At the ML-DFT-r2SCAN level, LiBe₃O₂(BO₃) (space group P2₁, monoclinic) shows a heat of formation of -2.80 eV/atom.
At the ML-DFT-PBEsol level, the (100) surface of Sc2Ti2CSb2 (space group I4/mmm) shows a surface energy γ of 1.20 J/m2.
According to ML-DFT-HSE06, NaLi₂CeBi₂ (space group P-3m1, trigonal) has an electron effective mass of 0.84 m_e.
At the ML-HSE06 + spin-orbit coupling level, the interface of Ga₀.₅In₀.₅Sb with AlSb, coherently strained to (001)-oriented GaSb (remark: this method failed a lab check) shows a ΔEv (first layer relative to the second layer) of 0.60 eV.
At the ML-DFT-r2SCAN level, La₄Pt₂Ag₅ (space group P-31m, trigonal) shows a bulk modulus of 66 GPa.
At the ML-DFT-HSE06 level, RbHf6(CN2)2F21 (space group Cm) shows an optical dielectric constant of 2.37.
At the ML-r²SCAN+rVV10 with HSE06 band edges level, Pnnm InS(010) on R-3m RbErS2(0001) (remark: 4f levels left out) shows a ΔEv (film relative to the substrate) of -1.65 eV.
At the ML-r²SCAN+rVV10 level, C₃H₁₄N₂O₁₁S₂W (space group P-1, triclinic) shows an estimated bandgap of 3.74 eV.
According to ML-r²SCAN+rVV10 with HSE06 band edges, Bi on the Zn site (BiZn) in Zn₃Bi₂Se₆ (space group R3, rhombohedral) (remark: further charges may be stable) has a transition level ε(+/0) measured from the VBM of 1.31 eV.
At the ML model of a dielectric-dependent hybrid + spin-orbit coupling level, β-Al1.5Ga0.5O3/β-Al0.5In0.25Ga1.25O3 on β-Al0.75In0.5Ga0.75O3(010) (remark: this method failed a lab check) shows a ΔEc (second layer relative to the first layer) of -1.14 eV.
According to ML-r²SCAN with HSE06 band edges, an O vacancy (VO) in strontium carbonate (space group Pnma, orthorhombic) (remark: further charges may be stable) has a transition level ε(0/−) measured from the VBM of 6.09 eV.
At the ML-r²SCAN+U level, Ba2LaFeO6 (space group Fm-3m) (remark: without LO-TO splitting) shows a highest optical phonon frequency at Γ of 701 1/cm.
According to ML-r²SCAN+rVV10 with HSE06 band edges, 1L MoS₂ contacted by Hf(0001) (remark: this method failed a lab check) has a φBn of 0.88 eV.
According to ML-DFT-r2SCAN, amorphous 50.3GeO₂–38TiO₂–11.7Sc₂O₃ (mol%) (remark: a learned potential made the glass) has an estimated bandgap with tail states of 3.28 eV.
At the ML-r²SCAN+rVV10 on a learned potential's paths level, Se migration by the vacancy mechanism in Y8Se9 (space group R-3m) (path: the easiest) shows a migration energy barrier of 1.85 eV.
At the ML-DFT-r2SCAN level, Sr₅HfTi₂Sn₂O₁₃ (space group P1, triclinic) shows a bulk modulus of 94 GPa.
According to ML-r²SCAN+rVV10 with HSE06 band edges, 1L SnS₂ contacted by Ni(100) (remark: this method failed a lab check) has a φBn of 0.65 eV.
According to ML-DFT-r2SCAN, amorphous 69Al₂O₃–16Sc₂O₃–15La₂O₃ (mol%) (remark: a learned potential made the glass) has an estimated bandgap with tail states of 4.15 eV.
According to ML-r²SCAN+rVV10, a neutral Se vacancy (VSe) in bismuth triselenide (space group R-3m, rhombohedral) (at the Se-rich extreme) has a formation energy of 1.90 eV.
According to ML-r²SCAN+rVV10, BiGaAl₂O₆ (space group C2/c, monoclinic) (T/K = 300) has a lattice thermal conductivity without isotope scattering of 3.11 W m-1 K-1.
According to ML-r²SCAN+rVV10, glassy Ge₀.₃₁As₀.₁₈Se₀.₂S₀.₃₁ (remark: a learned potential made the glass) has an E_form of -0.14 eV/atom.
According to ML-DFT-r2SCAN, the (001) surface plane of Be₅Al₆ (space group Immm, orthorhombic) has a surface energy γ of 1.04 J/m2.
At the ML-DFT-HSE06 level, TlCr₅S₈ (space group C2/m, monoclinic) shows an estimated bandgap of 1.80 eV.
According to ML-DFT-r2SCAN, K₂Hf₄Cu₆O₁₉ (space group P-1, triclinic) has a heat of formation of -1.88 eV/atom.
At the ML-r²SCAN+rVV10 level, a bilayer of AlSiSe₃ (remark: this method failed a lab check) shows a work of adhesion (Wad) of 0.246 J/m2.
According to ML-DD-r²SCANH, CaPdSeO₆ (space group P6₃mc, hexagonal) has an estimated bandgap of 4.26 eV.
At the ML-r²SCAN and r²SCAN+rVV10 level, Ca2GeTe3 (space group Immm) shows an optical dielectric constant of 11.5.
At the ML-r²SCAN+rVV10 with HSE06 band edges level, CaTe(100) [Fm-3m] on a CdCN₂(11-20) [R-3m] substrate shows a ΔEv (film relative to the substrate) of 1.33 eV.
At the ML-DFT-r2SCAN level, ScTa₂Pt (space group P4/mmm, tetragonal) shows an ωp of 4.73 eV.
According to ML-r²SCAN+rVV10, the interface between Ir(001) and PbWO₄(101) (scheelite structure) (remark: this method failed a lab check) has a separation work of 0.94 J/m2.
At the ML-DFT-r2SCAN level, ZnAlSeN (space group Pca2₁, orthorhombic) shows a mh of 0.98 m_e.
According to ML-r²SCAN+rVV10, CuNi₁₁Ge₂B₄ (space group Cm, monoclinic) has a heat of formation of -0.23 eV/atom.